| Compound | Symmetry | System | Theory | Formation energy [eV] |
|---|---|---|---|---|
| CaMg3SiN4 | I41/a | neutral N vacancy, N-rich | ML-r2SCAN | 4.53 |